Surrogate-model predictions

Formula; Method; Remark; Work of separation W_sep [J/m²]
NbPd3(001) (I4/mmm)/Bi2O2Te(103) (I4/mmm) interface; ML-predicted r2SCAN+rVV10; this method failed a lab check: work of separation; 2.5
Ir4Si5(001) (P21/m)/Ru(0001) (P63/mmc) interface; ML-predicted r2SCAN+rVV10; -; 4.2
Pm-3m ThRh3(100) on R-3 Mo3Te4(01-12); ML-predicted r2SCAN+rVV10; -; 2.5
P21/c NdS2(100) on P4/nmm LaSF(101); ML-predicted r2SCAN+rVV10; -; 1.4
Ru(10-11) (P63/mmc)/CuAlO2(11-20) (P63/mmc) interface; ML-predicted r2SCAN+rVV10; this method failed a lab check: work of separation; 1.9
Be(0001) on a W2C(101) substrate; ML-predicted r2SCAN+rVV10; this method has passed no lab check, and failed one on pairs that react; 3.6
P63mc InN(11-20) on Pnnm RuP2(101); ML-predicted r2SCAN+rVV10; -; 2.9
AlTi4N3(0001) (P63/mmc)/Fe(111) (Im-3m) interface; ML-predicted r2SCAN+rVV10; -; 4.5
NiGe(101) (Pnma)/InTaO4(110) (P2/c) interface; ML-predicted r2SCAN+rVV10; this method failed a lab check: work of separation; 1.3
ZrC(100) (Fm-3m)/NbAs(001) (I41md) interface; ML-predicted r2SCAN+rVV10; -; 5.3
ScAl3(111) (Pm-3m)/MgAl2C2(0001) (P-3m1) interface; ML-predicted r2SCAN+rVV10; this method failed a lab check: work of separation; 1.7
HfH2(101) (I4/mmm)/Ba3SiO5(110) (I4/mcm) interface; ML-predicted r2SCAN+rVV10; this method failed a lab check: work of separation; 1.4